crystal & space group & method & cohesive energy [eV/atom] \\
\hline
hexagonal Sr6Os7Au2Si3 & P-62m & ML-r2SCAN meta-GGA & 5.20 \\
hexagonal La2YAg6 & P6/mmm & ML-r2SCAN meta-GGA & 3.51 \\
SrPt2Nb & P3 & ML-r2SCAN meta-GGA & 5.66 \\
triclinic AsTeS & P-1 & ML-r2SCAN+rVV10 & 2.85 \\
tetragonal KGaPo2 & I4/mcm & ML-r2SCAN meta-GGA & 2.60 \\
hexagonal CsPd2Sb & P63/mmc & ML-r2SCAN+rVV10 & 3.53 \\
orthorhombic BaZnSbSe4 & Cmcm & ML-r2SCAN meta-GGA & 3.24 \\
monoclinic PaCa5As6 & C2/m & ML-r2SCAN meta-GGA & 4.14 \\
U8Au4Si6SbTe & Amm2 & ML-r2SCAN meta-GGA & 5.10 \\
tetragonal Y2FeZn5Si2 & P4/mbm & ML-r2SCAN meta-GGA & 3.31 \\
tetragonal Ti4Nb3VNi2Ru6 & P4/mmm & ML-r2SCAN meta-GGA & 6.17 \\
KBaSr4Ti4Zr2N12 & P4mm & ML-r2SCAN meta-GGA & 5.58 \\
rhombohedral HgInCrSe4 & R-3 & ML-r2SCAN meta-GGA & 2.91 \\
Fe3Co2H & I4/mcm & ML-r2SCAN meta-GGA & 4.36 \\
tetragonal CuSrCa2 & P4mm & ML-r2SCAN meta-GGA & 2.48 \\
GaFeP2 & Pna21 & ML-r2SCAN meta-GGA & 3.90 \\